Machine-learning estimates, not calculations

{"compound": "Fm-3m CoSi2(111) on C2/m NbTe2(20-1)", "method": "ML-estimated r2SCAN+rVV10", "interface separation energy [J/m2]": 0.73}
{"compound": "Cmcm YGe(010) on R-3m PtTe(0001)", "method": "ML-estimated r2SCAN+rVV10", "interface separation energy [J/m2]": 1.45}